## YInB2 (space group Amm2, #38)
ML-DFT (r2SCAN) results
cohesive energy: 5.19 eV atom⁻¹

## CaEuAu5 (space group Pnma, #62)
ML-DFT (r2SCAN) results
cohesive energy: 3.75 eV atom⁻¹

## Ni5RuPt4 (space group Cmmm, #65)
ML-DFT (r2SCAN) results
cohesive energy: 5.29 eV atom⁻¹

## Zr2Zn2Sn (space group C2/m)
ML-DFT (r2SCAN) results
cohesive energy: 3.90 eV atom⁻¹

## Mn3BeCr12Si19 (space group P2, #3)
ML-DFT (r2SCAN) results
cohesive energy: 4.32 eV atom⁻¹

## Al4FeF15 (space group R-3c, #167)
ML-DFT (r2SCAN) results
cohesive energy: 5.19 eV atom⁻¹

## CuAu6Al2 (space group C2/m, #12)
ML-DFT (r2SCAN) results
cohesive energy: 3.73 eV atom⁻¹

## GaI3 (space group P41212)
ML-DFT (r2SCAN) results
cohesive energy: 2.24 eV atom⁻¹

## KBaYB6O12 (space group R3, #146)
ML-DFT (r2SCAN) results
cohesive energy: 6.64 eV atom⁻¹

## Y6Ir6P17 (space group P-42m, #111)
ML-DFT (r2SCAN) results
cohesive energy: 5.40 eV atom⁻¹

## Ba4Y7Zn2In7 (space group Pc, #7)
ML-DFT (r2SCAN) results
cohesive energy: 3.33 eV atom⁻¹

## Ta9V3Cr2Co4Pd6 (space group Pmn21)
ML-DFT (r2SCAN) results
cohesive energy: 5.90 eV atom⁻¹

## Sr2Cu4ZnAs3 (space group P-4m2, #115)
ML-DFT (r2SCAN) results
cohesive energy: 3.48 eV atom⁻¹

## Zn2InNi2Te3 (space group C2/m)
ML-r2SCAN+rVV10 results
cohesive energy: 3.15 eV atom⁻¹

## Nb2Te4O13 (space group P-1, #2)
ML-DFT (r2SCAN) results
cohesive energy: 4.85 eV atom⁻¹

## Fe2SnS3 (space group Pm)
ML-DFT (r2SCAN) results
cohesive energy: 4.00 eV atom⁻¹

## CsK2TlI4 (space group P2/m, #10)
ML-r2SCAN+rVV10 results
cohesive energy: 2.80 eV atom⁻¹

## Hf2Pd3Si (space group P63/mmc, #194)
ML-DFT (r2SCAN) results
cohesive energy: 5.73 eV atom⁻¹

## In2Ag3Pd2Au2 (space group C2/m, #12)
ML-DFT (r2SCAN) results
cohesive energy: 3.38 eV atom⁻¹

## YTiNbO6 (space group P21)
ML-DFT (r2SCAN) results
cohesive energy: 7.02 eV atom⁻¹

## Cs2CdCa3F12 (space group R-3m, #166)
ML-DFT (r2SCAN) results
cohesive energy: 4.22 eV atom⁻¹

## Sc3Nb2Sn8Zn2 (space group I-4, #82)
ML-DFT (r2SCAN) results
cohesive energy: 3.86 eV atom⁻¹

## MgCu2NiPb2O8 (space group Pc)
ML-DFT (r2SCAN) results
cohesive energy: 4.25 eV atom⁻¹

## ZnWSiN4 (space group P4122, #91)
ML-DFT (r2SCAN) results
cohesive energy: 5.24 eV atom⁻¹